Estimates, from a fitted model

# ML-estimated elastic constant C11 [GPa]; ML-estimated modulus of rigidity [GPa]
YGe2 is 124 32.5
GaSe0.3Te0.7 is 65 16.9
Ca0.3Eu0.7H2O2 is 89 26.3
SiCr5B2 is 446 157
Pt0.75W0.25 is 449 123
SiTe3S8 is 32.1 9.4
CeNi2B2Au is 247 67
Mo2SrK2O8 is 67 19.1
RhLiRb2Cl6 is 36.5 11.5
Al2Ni2CS is 232 64
Mn3Al2(SiTe4)3 is 56 16.0
Cr2K3LiO8 is 52 14.1
WTaMn is 404 117
CdNaCl3 is 41.5 10.1
tetragonal Co2HoB2O (space group #139) is 358 99
cubic PbMg0.17Nb0.83O3 (space group #221) is 172 51
CoCaF3 is 158 41.1
Sc1.96Fe0.04O3 is 288 85
PbMg0.29Nb0.71O3 is 150 52
Ru0.87Pt0.13 is 536 175
GaNa2F5 is 74 21.1
TmP is 215 66
In3MgTm is 91 27.2
KBiF4 is 83 20.9
Al23In54S23 is 73 17.8
HgHI is 19.7 5.2
Ga2Sn is 72 21.6
Li0.0912Ni2.9488Al0.88Ta0.08 is 234 80
ScBr3 is 39.2 10.0
CsF0.52Br0.48 is 36.8 9.0
RhTa (space group Fm-3m) is 366 83
H3NaCr2O8 is 59 14.4